According to ML-r²SCAN, the a-HfSiO4/crystalline Hf3YC4 interface, with 7 interfacial O atoms per nm² (remark: a learned potential made the glass) has an unrelaxed W_sep of 1.57 J/m^2. According to ML-r²SCAN, crystalline Mo3WC4 on amorphous ZrO2 (remark: a learned potential made the glass) has an unrelaxed W_sep of 1.46 J/m^2. At the ML-r²SCAN level, the a-HfO2/InCr interface (remark: a learned potential made the glass) shows an unrelaxed W_sep of 0.67 J/m^2. According to ML-r²SCAN, the a-HfO2/AgIr interface (remark: a learned potential made the glass) has an unrelaxed W_sep of 0.73 J/m^2. According to ML-r²SCAN, the a-ZrO2/Sn3Ti interface (remark: a learned potential made the glass) has an unrelaxed W_sep of 1.13 J/m^2. At the ML-r²SCAN level, crystalline W3SbN4 on amorphous Al2O3 (remark: a learned potential made the glass) shows an unrelaxed W_sep of 0.87 J/m^2. At the ML-r²SCAN level, the a-Al2O3/IrSi interface (remark: a learned potential made the glass) shows an unrelaxed W_sep of 1.61 J/m^2. At the ML-r²SCAN level, RhSi on amorphous SiO2 (remark: a learned potential made the glass) shows an unrelaxed W_sep of 0.38 J/m^2. According to ML-r²SCAN, the a-HfSiO4/Ir3Sr interface (remark: a learned potential made the glass) has an unrelaxed W_sep of 1.57 J/m^2. At the ML-r²SCAN level, the a-HfSiO4/crystalline TiTc interface, with 4.5 interfacial O atoms per nm² (remark: a learned potential made the glass) shows an unrelaxed W_sep of 2.20 J/m^2. At the ML-r²SCAN level, the a-ZrO2/largely disordered LaSr interface (remark: a learned potential made the glass) shows an unrelaxed W_sep of 3.95 J/m^2. At the ML-r²SCAN level, the a-HfO2/crystalline NbTiC2 interface, with 2 interfacial O atoms per nm² (remark: a learned potential made the glass) shows an unrelaxed W_sep of 3.13 J/m^2.